ML-r2SCAN+rVV10 gives NdNiSi (P4/nmm) a compression modulus of 80 GPa.
ML-DFT (r2SCAN) gives Sc3Co2N3 (Pmmn) a compression modulus of 176 GPa.
ML-r2SCAN+rVV10 predicts that Li2Ca3Mg2P4 (C2/m) has a compression modulus of 56 GPa.
ML-r2SCAN+rVV10 gives Ba3La3SbIr2 (Pna2_1) a compression modulus of 33 GPa.
ML-DFT (r2SCAN) gives GaTa3N4 (Pm-3m) a compression modulus of 276 GPa.
ML-DFT (r2SCAN) gives Zn3Fe2GeS8 (P21/m) a compression modulus of 42 GPa.
ML-DFT (r2SCAN) predicts that NiCu2F6 (P-3) has a compression modulus of 95 GPa.
ML-r2SCAN+U predicts that BaMgVF6 (C2) has a compression modulus of 61 GPa.
ML-r2SCAN+U predicts that Ra6Co3SiRu4O21 (Cmcm) has a compression modulus of 111 GPa.
ML-DFT (r2SCAN) gives ordered Na0.5Li0.5MgAs (Pc) a compression modulus of 42 GPa.
ML-DFT (r2SCAN) gives K2FeGeO4 (Pca21) a compression modulus of 57 GPa.
ML-r2SCAN+rVV10 predicts that La2Cu2Ni7Sn2 (P4/mbm) has a compression modulus of 127 GPa.
ML-DFT (r2SCAN) gives Y3MgZn4 (P4/mmm) a compression modulus of 63 GPa.
ML-r2SCAN+rVV10 predicts that Ba3SiO (Pm-3m) has a compression modulus of 45 GPa.
ML-r2SCAN+rVV10 gives RbGaSn2Ge2Se10 (P4_2nm) a compression modulus of 18 GPa.
ML-DFT (r2SCAN) gives K14MgSr14N6 (Fm-3m) a compression modulus of 10 GPa.
ML-r2SCAN+U gives Sr3Ga2O6 (R3c) a compression modulus of 84 GPa.
ML-DFT (r2SCAN) predicts that Sr2W5Tc10O32 (R3) has a compression modulus of 160 GPa.
ML-r2SCAN+rVV10 predicts that C7H9CuMo3N5O10 (P2_1/m) has a compression modulus of 35 GPa.
ML-r2SCAN+rVV10 gives CsSc3Te5 (P2_1/m) a compression modulus of 29 GPa.
ML-DFT-PBEsol gives Ti3SbH (Pm-3m) a compression modulus of 143 GPa.
ML-r2SCAN+U predicts that InSAsO6 (P42nm) has a compression modulus of 142 GPa.
ML-r2SCAN+rVV10 gives Ba6Bi3As (P2_1/c) a compression modulus of 23 GPa.
ML-r2SCAN+rVV10 predicts that Rb3Y2HfS6 (C2/m) has a compression modulus of 53 GPa.
ML-r2SCAN+D4 gives Ga2WN4 (I-4) a compression modulus of 136 GPa.
ML-DFT (r2SCAN) predicts that Sn5Rh6P (Immm) has a compression modulus of 158 GPa.
ML-DFT (r2SCAN) gives Mn6NbO12 (Cm) a compression modulus of 151 GPa.
ML-r2SCAN+rVV10 gives CaLi2GeSe4 (P1) a compression modulus of 33 GPa.
ML-DFT (r2SCAN) gives Nb5PC9O8 (I4/m) a compression modulus of 116 GPa.
ML-r2SCAN+rVV10 predicts that OsTe2 (Pa-3) has a compression modulus of 148 GPa.
ML-DFT (r2SCAN) gives IrPtSiAg (Imm2) a compression modulus of 199 GPa.
ML-r2SCAN+rVV10 gives Cd5SeO4 (Cm) a compression modulus of 89 GPa.